Machine-learning estimates, not calculations

We ran ML-predicted HSE06 on a complex of H in an interstitial position and a Si-on-O substitution in cubic diindium trioxide and found that its pair binding energy ((Si_O-Hᵢ)⁷⁺ from Si_O⁶⁺ + Hᵢ⁺, > 0 is attractive) is -1.51 eV. We ran estimated HSE06 on a complex of H in an interstitial position and Co in an interstitial position in c-boron nitride and found that its pair binding energy ((Coᵢ-Hᵢ)⁻ from Coᵢ⁰ + Hᵢ⁻, > 0 is attractive) is 1.12 eV. When a complex of a Mg-on-In substitution and an As-on-In substitution in zinc-blende indium monophosphide is calculated with surrogate HSE06, the pair binding energy (neutral defects, > 0 is attractive) is 1.26 eV. We ran surrogate HSE06 on a complex of a Mn-on-Si substitution and a Ge-on-Si substitution in 4H-carborundum (P6₃mc, hexagonal) and found that its pair binding energy ((Ge_Si-Mn_Si)⁺ from Ge_Si⁰ + Mn_Si⁺, > 0 is attractive) is -0.01 eV. We ran ML-HSE06 on a complex of a Ta-on-Zn substitution and a P-on-O substitution in wurtzite zinc monoxide (P6₃mc, hexagonal) and found that its pair binding energy ((P_O-Ta_Zn)⁺ from P_O⁻ + Ta_Zn²⁺, > 0 is attractive) is 1.49 eV. When Asᵢ migration in rhombohedral yttrium oxide fluoride (charge state +3) is calculated with ML-estimated r2SCAN, the migration barrier is 1.88 eV. When migration of the Te_O–V_O pair in corundum aluminum(III) oxide (charge state +1) is calculated with ML-r2SCAN, the migration barrier is 4.58 eV. When a complex of substitutional S and substitutional Cl in cubic diamond (carbon) is calculated with estimated HSE06 (remark: shallow levels aren't counted), the acceptor level (0/-) above E_v is 3.85 eV. When Ni migration by the interstitial mechanism in TiO2 (I41/amd) (anatase, charge +4) is calculated with ML-predicted HSE06, the migration barrier is 1.07 eV. We ran estimated HSE06 on a complex of a K-on-W substitution and a B-on-W substitution in 2H-tungsten(IV) selenide (P6₃/mmc, hexagonal) and found that its pair binding energy ((B_W-K_W)³⁻ from B_W²⁻ + K_W⁻, > 0 is attractive) is 0.97 eV. We ran ML-predicted HSE06 on a complex of antisite Ga on the As sublattice and a C-on-Ga substitution in ZB gallium monoarsenide and found that its pair binding energy (Fermi level in the middle of the gap, > 0 is attractive) is 1.62 eV. When a complex of vanadium in an interstitial position and an In-on-Hf substitution in monoclinic hafnium(IV) oxide is calculated with estimated HSE06, the pair binding energy (neutral defects, > 0 is attractive) is 3.99 eV. We ran ML-estimated HSE06 on a complex of F in an interstitial position and substitutional Cu in diamond cubic elemental silicon and found that its pair binding energy ((Cu_Si-Fᵢ)⁰ from Cu_Si⁻ + Fᵢ⁺, > 0 is attractive) is 1.24 eV. We ran estimated HSE06 on a complex of an O-on-N substitution and a La-on-Si substitution in β-trisilicon tetranitride (remark: shallow levels aren't counted) and found that its donor level (+/0) above E_v is 0.48 eV. When a complex of a P-on-N substitution and an As-on-N substitution in wurtzite aluminium nitride is calculated with ML-predicted HSE06, the pair binding energy (Fermi level in the middle of the gap, > 0 is attractive) is 0 eV. When Crᵢ migration in zinc-blende boron monoarsenide (charge state +2) is calculated with ML-estimated HSE06, the migration barrier is 2.09 eV. When a complex of an Y-on-Hf substitution and a Ba-on-Hf substitution in tetragonal hafnium(IV) silicate (I4₁/amd, tetragonal) is calculated with estimated HSE06 (remark: shallow levels aren't counted), the donor level (+/0) above E_v is 0.35 eV. When Ca on Si's site next to interstitial H in alpha-quartz SiO2 (P3221) is calculated with surrogate HSE06 (remark: shallow levels aren't counted), the transition level (-/3-) above E_v is 7.53 eV. We ran ML-estimated HSE06 on a complex of a Sr-on-Zr substitution and a Fe-on-Zr substitution in monoclinic zirconium(IV) oxide (P2₁/c, monoclinic) and found that its pair binding energy ((Fe_Zr-Sr_Zr)²⁻ from Fe_Zr⁰ + Sr_Zr²⁻, > 0 is attractive) is 0.6 eV. We ran ML-predicted r2SCAN on Pᵢ migration in bulk 2H-moly disulfide (charge state -1) and found that its migration barrier is 0.98 eV. We ran ML-HSE06 on Hf on La's site next to In on La's site in hexagonal La2O3 (P-3m1) (remark: shallow levels aren't counted) and found that its transition level (+/-) below E_c is 0.75 eV. When Na on Ca's site next to W on Ca's site in CaF2 (Fm-3m) is calculated with estimated HSE06 (remark: shallow levels aren't counted), the double acceptor level (-/2-) above E_v is 8.48 eV. We ran surrogate r2SCAN on Brᵢ migration in zinc-blende ZnTe (charge state -1) and found that its migration barrier is 0.92 eV. When Al on Ga's site next to B on Ga's site in zinc-blende GaP (F-43m) is calculated with surrogate HSE06, the pair binding energy ((Al_Ga-B_Ga)⁰ from Al_Ga⁰ + B_Ga⁰, > 0 is attractive) is 0 eV. We ran ML-predicted HSE06 on a complex of a Si monovacancy and a Ga-on-Si substitution in zircon-type ZrSiO₄ and found that its pair binding energy ((Ga_Si-V_Si)⁻ from Ga_Si⁻ + V_Si⁰, > 0 is attractive) is 0.18 eV. When a complex of a K-on-Ga substitution and antisite Ga on the Zn sublattice in monoclinic indium gallium zinc oxide (P2/m, monoclinic) (ordered arrangement of the alloy atoms) is calculated with ML-HSE06, the pair binding energy ((Ga_Zn-K_Ga)⁻ from Ga_Zn⁺ + K_Ga²⁻, > 0 is attractive) is 0.82 eV. When migration of the Ga_Au–V_Au pair in fcc gold is calculated with estimated r2SCAN, the migration barrier is 0.42 eV. We ran surrogate HSE06 on a complex of a Na-on-Ce substitution and a N-on-O substitution in cubic ceric oxide and found that its pair binding energy ((N_O-Na_Ce)²⁺ from N_O⁴⁺ + Na_Ce²⁻, > 0 is attractive) is 3.3 eV. When a complex of a Na-on-W substitution and a Ca-on-W substitution in tungstenite (tungsten(IV) sulfide) (P6₃/mmc, hexagonal) is calculated with surrogate HSE06, the pair binding energy (neutral defects, > 0 is attractive) is 2.14 eV. We ran surrogate HSE06 on a complex of a single vacancy and substitutional Lu in diamond-cubic germanium and found that its pair binding energy ((Lu_Ge-V_Ge)³⁻ from Lu_Ge⁻ + V_Ge²⁻, > 0 is attractive) is 1.59 eV. When a complex of an O monovacancy and a Zn-on-Hf substitution in monoclinic ordered Hf₀.₅Zr₀.₅O₂ (Pc, monoclinic) (ordered arrangement of the alloy atoms) is calculated with ML-estimated HSE06, the pair binding energy (neutral defects, > 0 is attractive) is 7.13 eV. When a complex of H in an interstitial position and a S-on-Te substitution in sphalerite-type cadmium(II) telluride is calculated with ML-estimated HSE06, the pair binding energy (neutral defects, > 0 is attractive) is 0.61 eV.